Neural-network predictions:

## nickel zinc germanide (Ni15Zn4Ge) (P4/mmm)
ML-r²SCAN results
plasma frequency: 4.05 eV

## Rh2P/AlGaN2(10-10) interface
ML-r2SCAN with HSE06 band edges results
remark: this method failed a lab check
electron barrier: 1.87 eV